{"formula": "Ca6Al7", "sg": "R-3m", "xc": "ML-r²SCAN", "imaginary part of the interband dielectric function at 2 eV": 13.5}
{"formula": "Sr₆Ni₄SnAu₄", "sg": "Cmmm", "xc": "ML-r²SCAN", "maximum plasma frequency [eV]": 3.31}